Estimated by a model fitted to DFT

formula  functional  remark  work of separation [J/m²]
P4/nmm TaMoN(001) on Fm-3m BaSe(100)  ML-r²SCAN+rVV10  this method failed a lab check: work of separation  0.75